# Surrogate-model predictions for possibly hypothetical materials

Within ML-r2SCAN+rVV10, hexagonal BaAg$_{5}$ (10$\bar{1}$0) deposited on trirutile Bi$_{2}$MgO$_{6}$ (110) (remark: this method failed a lab check) is found to have an ideal work of separation of 3.77 J m-2. the potassium magnesium chloride K$_{2}$MgCl$_{4}$ (space group Fd$\bar{3}$m) was studied in ML-HSE06, where its electronic contribution to the dielectric constant equals 2.26. Within ML-HSE06, Ag on Cu's site in SrCuSF (space group P4/nmm) (remark: further charges may be stable) is found to have a charge-state transition level (0/1+) referenced to the VBM of 0.10 eV. Pb (111) in contact with BiOCl (001) (matlockite type) was studied in ML-r2SCAN+rVV10 with HSE06 band edges, where its Schottky barrier to the conduction band equals -0.15 eV. The (111) surface of BaSrMg2Be2Te6 (space group Cmcm) was studied in ML-r2SCAN, where its surface energy per unit area equals 0.35 J m-2. Within ML-r2SCAN, the NbIr/CdZnTe$_{2}$ (001) contact is found to have an interfacial energy σ of 1.13 J m-2. Within ML-r2SCAN+rVV10, the sodium cadmium gold germanide Na$_{3}$Cd$_{2}$AuGe$_{3}$ (space group P$\bar{6}$2m) is found to have an enthalpy of formation of -0.17 eV/atom. the manganese titanium vanadium oxide MnTiV$_{4}$O$_{14}$ (space group Pna2$_{1}$) was studied in ML-r2SCAN+U, where its electron effective mass equals 2.63 m0. Within ML-r2SCAN, a dilute Au solute in body-centered cubic titanium is found to have a solution enthalpy referenced to the pure solute element of -1.26 eV. Within ML-r2SCAN, a neutral U vacancy in RbUS2(PS3)3 (space group R-3c) (U-rich) is found to have a defect formation enthalpy ΔH$_{f}$ of 8.24 eV. the a-SiO$_{2}$/a-HfO$_{2}$ interface with P–V oxide interlayer (cation ratio 50:50, total cation dose 10.9×10¹⁴ cm⁻²) was studied in ML-r2SCAN (remark: a learned potential made the glass; this method failed a lab check; the HfO2 is largely crystalline), where its Vth change equals -0.387 V. Tl3HgSn2Cl9 (space group P-3m1) was studied in ML-r2SCAN+U+rVV10, where its electron effective mass equals 0.49 m0. Nb2TiN2 (space group Ama2) was studied in ML-r2SCAN, where its B$_{0}$ equals 267 GPa. SeTe (space group P6$_{3}$/mmc) was studied in ML-r2SCAN (remark: without LO-TO splitting), where its ω$_{max}$(Γ) equals 182 cm^-1. C$_{\mathrm{O}}$ in lithium phosphate (space group Pmn2$_{1}$) was studied in ML-HSE06 (remark: further charges may be stable), where its charge-state transition level (1-/0) referenced to the VBM equals 4.99 eV. the interface of PbSn$_{0.25}$Hf$_{0.75}$O$_{3}$ with LaScO$_{3}$, pseudomorphic on KNb$_{0.75}$Sb$_{0.25}$O$_{3}$(001) was studied in an ML model of a dielectric-dependent hybrid with spin–orbit coupling (remark: this method failed a lab check), where its band offset CBM(second layer) − CBM(first layer) equals 2.42 eV.